Machine-learning estimates, not calculations

BiVO₄ (110) (C2/c) with a CaSO₄ (001) (Cmcm) overlayer by ML-r²SCAN+rVV10 → ideal work of separation 0.51 J m-2
Cr(110) on PtCoO2(01−12) (delafossite structure) by ML-r²SCAN+rVV10 (remark: this method has passed no lab check, and failed one on pairs that react) → ideal work of separation 3.7 J m-2
Rb₂SnCl₆ (100) (Fm-3m) with a TiSi (210) (Pnma) overlayer by ML-r²SCAN+rVV10 (remark: this method failed a lab check: work of separation) → ideal work of separation 0.37 J m-2
LiF (100) (Fm-3m) with a TiAl (110) (P4/mmm) overlayer by ML-r²SCAN+rVV10 (remark: this method failed a lab check: work of separation) → ideal work of separation 0.63 J m-2
Pnma ZrPtGe(100) on Fm-3m LaH2(110) by ML-r²SCAN+rVV10 → ideal work of separation 2.26 J m-2
Nb₃Au (100) (Pm-3n) with a PrHg (110) (Pm-3m) overlayer by ML-r²SCAN+rVV10 → ideal work of separation 2.65 J m-2
Mg (0001) coating on Zr-ended orthorhombic perovskite-structured SrZrO₃ (010) by ML-r²SCAN+rVV10 (remark: this method failed a lab check: a work of adhesion's change between two substrates) → ideal work of separation 0.86 J m-2
TaN (11-20) (P-62m) with a NbTe₄ (100) (P4/mcc) overlayer by ML-r²SCAN+rVV10 → ideal work of separation 0.45 J m-2
TiSi₂ (001) (Fddd) with an AuSn (10-11) (P6₃/mmc) overlayer by ML-r²SCAN+rVV10 → ideal work of separation 2.14 J m-2
Al₂O₃ (0001) (R-3c) with a ThTe (111) (Pm-3m) overlayer by ML-r²SCAN+rVV10 (remark: this method failed a lab check: work of separation) → ideal work of separation 1.93 J m-2
Hf (0001) coating on rock salt-structured NbN (001) by ML-r²SCAN+rVV10 (remark: this method has passed no lab check, and failed one on pairs that react) → ideal work of separation 3.14 J m-2
Fd-3m ZnAl2O4(100) on Pnma Sb2Se3(100) by ML-r²SCAN+rVV10 → ideal work of separation 0.62 J m-2